formula, space group, case, functional, remark, result
Al5C3N (0001) on top of KErTe2 (0001), -, -, ML-r2SCAN+rVV10, this method failed a lab check, work of separation per unit area 0.22 J/m2
cubic dicalcium silicate (Ca2SiO4), "Fd-3m, #227", O self-interstitial, ML-HSE06, further charges may be stable, (+/0) CTL above the VBM 0.85 eV
orthorhombic CsLi3Y2S5, "Cmcm, #63", -, ML-r2SCAN, -, modulus of rigidity (G) 29.2 GPa
trigonal AgTe2O6, "P-31m, #162", -, ML-HSE06, -, estimated band gap 0.00 eV
orthorhombic NaSr6Bi6O9, "Cmc21, #36", -, ML-r2SCAN+rVV10, -, bulk modulus B 49.7 GPa
single-layer WSSe (S side down) in contact with ZrSiS, -, -, ML-r2SCAN+rVV10 with HSE06 band edges, this method failed a lab check, n-type Schottky barrier height 0.88 eV
SrAgScSe3, C2/m, (110) surface, ML-r2SCAN, -, ionization energy 5.15 eV
Ba0.5Sr0.5HfO3/LaScO3 on BaSn0.5Ge0.5O3(001), -, -, an ML model of a dielectric-dependent hybrid + SOC, this method failed a lab check, valence band offset E_v(first layer) − E_v(second layer) -0.48 eV
monoclinic Sr6Y2Ga4O15, "C2, #5", "Li substituting for Sr, in the growth that favours it most", ML-r2SCAN with HSE06 band edges, further charges may be stable, formation energy ΔE_f with the Fermi level at the center of the bandgap 0.52 eV
amorphous SiO2/HfO2 interface modified by an oxide layer of 50 at.% Gd and 50 at.% Mg on a cation basis, -, -, ML-r2SCAN, a learned potential made the glass; this method failed a lab check; the HfO2 is largely crystalline, shift in threshold voltage -0.408 V
tetragonal LaHfMg2Co2, "P4/nmm, #129", -, ML-r2SCAN, -, estimated band gap 0.00 eV
BaSnO3/Ba0.5Sr0.5HfO3 on La0.5Bi0.5Ga0.25Sc0.75O3(001), -, -, an ML model of a dielectric-dependent hybrid + SOC, this method failed a lab check, conduction band offset E_c(second layer) − E_c(first layer) 2.65 eV
single-layer MoTe2 in contact with IrTe2, -, -, ML-r2SCAN+rVV10 with HSE06 band edges, this method failed a lab check, n-type Schottky barrier height 0.87 eV
amorphous Si22S78, -, -, an ML model of a learned potential, -, specific mass 1.79 g/cm³
β-Al0.75In0.5Ga0.75O3/β-AlIn0.25Ga0.75O3 on β-Al0.25Ga1.75O3(010), -, -, an ML model of a dielectric-dependent hybrid + SOC, this method failed a lab check, conduction band offset E_c(second layer) − E_c(first layer) 0.70 eV
cubic AlTi2Se4, "Fd-3m, #227", -, ML-r2SCAN+rVV10, -, modulus of rigidity (G) 32.0 GPa
monoclinic Mo2(PO4)3, "C2/c, #15", (001) slab, ML-r2SCAN, -, work function Φ 6.30 eV
cubic Fr2LiYbBr6, "Fm-3m, #225", -, ML-r2SCAN+rVV10, -, CBM effective mass 13.1 m0
matlockite-type barium hydride chloride, -, -, ML-HSE06, -, estimated band gap 4.38 eV
orthorhombic Co3Se2, "Pnnm, #58", -, ML-r2SCAN+rVV10, -, estimated band gap 0.00 eV
AlxGa1−xAs (x = 0.8125)/GaAs1−xPx (x = 0.5) on a (001) In0.25Ga0.75As substrate, -, -, ML-HSE06 + SOC, this method failed a lab check, conduction band offset E_c(second layer) − E_c(first layer) -0.06 eV
InxGa1−xSb (x = 0.5625)/InxAl1−xSb (x = 0.5) on a (001) InP0.3125Sb0.6875 substrate, -, -, ML-HSE06 + SOC, this method failed a lab check, conduction band offset E_c(second layer) − E_c(first layer) 0.59 eV
Sr7W4O19, C2/m, As on O's site, "an ML model of the study of a defect (r2SCAN, against HSE06's band edges)", further charges may be stable, mid-gap defect formation energy in the most favourable chemical-potential limit 0.92 eV
amorphous Sb26Ti10Te64, -, -, ML-r2SCAN, a learned potential made the glass, static relative permittivity ε_r 38.8